Rough figures, taken from calculations and perturbed at random

Within approximate HSE, the oxygen–oxygen complex (Oᵢ–Oᵢ) in Ge is found to have a binding energy (positive if they attract) (O_i(0) + O_i(0) → O_i–O_i(0)) of 0.52 eV.

The silicon–iron complex (Si_Ga–Fe_Ga) in monoclinic Ga₂O₃ was studied in approximate HSE, where its binding energy (positive if they attract) (Fe_Ga(-1) + Si_Ga(+1) → Fe_Ga–Si_Ga(0)) equals 0.45 eV.

Within approximate HSE, the titanium–gallium complex (Ti_Zr–Ga_Zr) in monoclinic ZrO₂ in P2₁/c (remark: the host may rearrange around Ga_Zr–Ti_Zr(+2); the host may rearrange around Ga_Zr(+1)) is found to have a binding energy (positive if they attract) (Ga_Zr(+1) + Ti_Zr(+1) → Ga_Zr–Ti_Zr(+2)) of -0.4 eV.

The vacancy–silicon complex (V_La–Si_La) in A-La₂O₃ was studied in approximate HSE (remark: Si_La–v_La can rearrange into a lower defect), where its binding energy (positive if they attract) (Si_La(+1) + v_La(-3) → Si_La–v_La(-2)) equals 0.48 eV.